Surrogate-model predictions

Ca(001) bonded to spinel-structured ZnGa$_{2}$O$_{4}$(001) by surrogate r2SCAN+rVV10 (remark: this method failed a lab check: a work of adhesion's change between two substrates) → work of separation (WoS) 1.8 J m-2
ThP(100) (Fm$\bar{3}$m) on a Si$_{3}$N$_{4}$(10$\bar{1}$0) (P6$_{3}$/m) substrate by surrogate r2SCAN+rVV10 (remark: this method failed a lab check: work of separation) → work of interfacial separation 2.05 J m-2